Properties predicted by machine learning for real and hypothetical materials (not simulated directly):

ML-r²SCAN predicts that LaNiAl₃ (space group Pnma) has an imaginary part of the dielectric constant due to interband transitions at 1 eV of 30.8.
ML-r²SCAN gives Sc₂Rh₂SnSr₃ (space group Cm) an imaginary part of the dielectric constant due to interband transitions at 1 eV of 23.4.
ML-r²SCAN predicts that SrRuIr₂B (space group P4/mmm) has an imaginary part of the dielectric constant due to interband transitions at 1 eV of 26.1.
ML-r²SCAN predicts that CaZrTiAg (space group P4mm) has an imaginary part of the dielectric constant due to interband transitions at 1 eV of 41.4.
ML-r²SCAN gives Ca₂LaAu₃ (space group P4/mmm) an imaginary part of the dielectric constant due to interband transitions at 1 eV of 22.4.
ML-r²SCAN predicts that CaNd₃Si₂Pd₃N₃ (space group P4/nmm) has an imaginary part of the dielectric constant due to interband transitions at 1 eV of 13.4.
ML-r²SCAN predicts that ZrPd6Ni5 (space group Cmmm) has an imaginary part of the dielectric constant due to interband transitions at 1 eV of 45.8.
ML-r²SCAN gives Mn₅FeIr₆ (space group Cmmm) an imaginary part of the dielectric constant due to interband transitions at 1 eV of 38.4.